Values estimated by a neural network for materials that may not exist (not first-principles results):

When Ni(111) on top of thortveitite-structured Sc₂Si₂O₇(110) is calculated with ML-r²SCAN+rVV10 with HSE06 band edges, the electron barrier is 2.1 eV.
When a-Ba₀.₆₂Si₀.₃Zr₀.₀₈O₁.₃₈ is calculated with ML-r2SCAN meta-GGA (remark: a learned potential made the glass), the static dielectric constant is 14.
We ran ML-r²SCAN+rVV10 with HSE06 band edges on the K₂SO₄(001) (Pnma)/CdSe(112̄0) (P6₃mc) interface and found that its valence offset (film less substrate) is -1.8 eV.
We ran ML-r²SCAN with HSE06's shift on amorphous Ta61Co23P16 oxide (remark: a learned potential made the glass; this method failed a lab check) and found that its estimated Tauc gap is 4.6 eV.
We ran ML-r2SCAN meta-GGA on a neutral V(Zn) center in Ga₃ZnAg₃ (space group P6₃/m, hexagonal) (Zn-rich) and found that its defect formation energy is 0.1 eV.
When the (111) surface of Mg8Pd9Sn8 (space group F-43m) is calculated with ML-r2SCAN meta-GGA, the surface energy is 0.9 J/m2.
When CuRb₃KSbTe₄ (space group P1̄, triclinic) is calculated with ML-r²SCAN+rVV10, the mean electron mass is 1.0 m_e.
We ran ML-r²SCAN+rVV10 on BiOI monolayer contacted by AuAl₂(111) and found that its unrelaxed work of separation is 0.3 J/m².
We ran ML-r²SCAN+rVV10 on a-Ag₁₆Te₈₄ (remark: a learned potential made the glass) and found that its Young's modulus is 27 GPa.
We ran ML-HSE06 + spin-orbit coupling on the HgₓZn₁₋ₓSe (x = 0.5)/MgS heterojunction, (110) orientation, at the in-plane lattice constant of GaAs (remark: this method failed a lab check) and found that its hole barrier from the first layer into the second is 2.0 eV.
When W on Sb's site in HgGa4Sb4Te (space group R3m) is calculated with ML-DD-RSH-CAM (remark: further charges may be stable), the transition level above valence band (0/-1) is 0.2 eV.
We ran ML-r²SCAN+rVV10 on GaS monolayer contacted by Tl(0001) and found that its unrelaxed work of separation is 0.3 J/m².
We ran ML-r2SCAN meta-GGA on C₁₂H₁₄N₄O₄ (011) (space group P1̄, triclinic) and found that its ionization energy is 5.7 eV.
We ran ML-r²SCAN+rVV10 on Y4RhTe2S (space group P42/mnm) and found that its plasma frequency is 2.6 eV.
We ran ML-HSE06 hybrid DFT on NaEuPS4 (space group Pnma) and found that its estimated band gap is 2.2 eV.
We ran ML-r2SCAN meta-GGA on SnZn₃Sc₄ (space group R3̄m, rhombohedral) and found that its plasma frequency is 3.1 eV.
We ran an ML model of the study of adsorption in HSE06+D4 (starting from r²SCAN's structures) on the (121) surface of LuNiO3 (space group Pnma) and found that its adsorption energy of O by HSE06+D4 is 2.6 eV.
We ran ML-r²SCAN+rVV10 on an Y₂C(0001) (R3̄m)/BaTiO₃(100) (P4mm) junction (remark: this method failed a lab check) and found that its work of separation is 2.8 J/m².
We ran ML-r²SCAN+rVV10 with HSE06 band edges on a Biᵢ center in BiSeS (space group Cmc2₁, orthorhombic) (remark: further charges may be stable) and found that its transition level above valence band (+1/0) is 1.2 eV.
When Zr at infinite dilution in fcc Cu is calculated with ML-r2SCAN meta-GGA, the heat of solution from its element is 0.7 eV.
We ran ML-r2SCAN meta-GGA on C₁₀H₂₀MgO₁₂ (001) (space group P1̄, triclinic) and found that its ionization energy is 5.5 eV.
When Zr₁₁H₁₄Tl₂O (space group P4̄2₁m, tetragonal) is calculated with ML-r²SCAN+rVV10, the bulk modulus is 126 GPa.
When AlMn₃Sc₆Y₂ (space group Cc, monoclinic) is calculated with ML-r2SCAN meta-GGA, the plasma frequency is 1.3 eV.
When Ga₃PtBa₃ (space group C2/m, monoclinic) is calculated with ML-r2SCAN meta-GGA, the shear modulus is 12 GPa.
We ran ML-r²SCAN+rVV10 on the (2-1-13) surface of KRbSn2Cl6 (space group R3) and found that its surface energy is 0.2 J/m2.
We ran ML-r2SCAN meta-GGA on a-Si₀.₃₉Al₀.₃₆Sr₀.₂₅O₁.₅₇ (remark: a learned potential made the glass) and found that its formation energy is -3.1 eV/atom.
We ran ML-r²SCAN+rVV10 on a-In₀.₄Zn₀.₂₇W₀.₂₃Ga₀.₁O₁.₇₁ (remark: a learned potential made the glass) and found that its formation energy is -1.9 eV/atom.
When BiScO3/La0.5Bi0.5In0.5Lu0.5O3 on La0.5Bi0.5In0.5Lu0.5O3(001) is calculated with an ML model of a dielectric-dependent hybrid + spin-orbit coupling (remark: this method failed a lab check), the electron barrier from the first layer into the second is 0.7 eV.
We ran ML-r²SCAN, quasi-harmonic to first order on RhCo₂Hf₃ (space group P2₁/m, monoclinic) and found that its mean linear thermal expansion at 300 K by r2SCAN is 8 10⁻⁶/K.
We ran ML-HSE06 + spin-orbit coupling on the CdₓMg₁₋ₓS (x = 0.4375)/Si₀.₄₀₆₂₅Ge₀.₅₃₁₂₅Sn₀.₀₆₂₅ heterojunction, (110) orientation, at the in-plane lattice constant of MgSe (remark: this method failed a lab check) and found that its electron barrier from the first layer into the second is -0.3 eV.
When Ga₂AuSr (space group Cmcm, orthorhombic) is calculated with ML-r2SCAN meta-GGA, the energy of formation is -0.6 eV/atom.
When Ni₁₅Al₄Sb (space group P4/mmm, tetragonal) is calculated with ML-r2SCAN meta-GGA, the shear modulus is 100 GPa.